These calculated values have been blurred a little, so none is exact

approximate HSE06 predicts that a nearest-neighbor pair of Mg on the Si site and Mg in place of one Si atom in α-quartz SiO2 (remark: Mg_Si–Mg_Si can rearrange into a lower defect; the host may rearrange around Mg_Si(0)) has a binding energy associated with Mg_Si(-1) + Mg_Si(0) → Mg_Si–Mg_Si(-1) of 3.15 eV.

approximate HSE06 predicts that substitutional beryllium on the gallium sublattice next to a Ca_Ga substitution in alpha-GaN has a complex binding energy, Be_Ga(-1) + Ca_Ga(-1) → Be_Ga–Ca_Ga(-2) of 0.06 eV.

approximate HSE06 gives the first-neighbour pair formed by F at a site normally held by O and C on the O sublattice in ferroelectric orthorhombic HfO2 (remark: the host may rearrange around C_O–F_O(+5); C_O–F_O(+5) may not be converged) an energy of the +5/+4 transition above the valence band top of 2.65 eV.

approximate HSE06 gives the In-on-Si substitution as a nearest neighbour of an empty Si lattice site in silicon a transition level above valence band (0/-1) of 0.72 eV.

approximate r2SCAN gives interstitial Sn, q = +2 in Si2N2O (orthorhombic) a hopping barrier for long-range diffusion (along [0 0 1]) of 0.88 eV.

approximate HSE06 gives a complex of As in place of one C atom and O in place of one C atom in cubic diamond (C) (remark: As_C–O_C(0) has rearranged away from the named sites) a binding energy with pair and constituents neutral of 4.76 eV.

approximate HSE06 predicts that the nearest-neighbour configuration of substitutional S on the O site and substitutional Ag on the Zn site in wurtzite ZnO (P63mc) (remark: the host may rearrange around S_O(+2)) has a stabilization energy of the pair in Ag_Zn(+1) + S_O(+2) → Ag_Zn–S_O(+3) of 2.43 eV.

approximate HSE06 gives a vacancy left by a missing S atom adjacent to O substituting for S in bulk 2H-WS2 a binding energy associated with O_S(0) + v_S(-1) → O_S–v_S(-1) of 0.16 eV.